# Neural-network predictions for known or invented materials (not calculations)

Compound  Symmetry  Method  Mean linear thermal expansion coefficient at 300 K from r2SCAN [ppm/K]
Li3GaB2C3  C2221  ML-r2SCAN+rVV10, quasi-harmonic to first order  9.6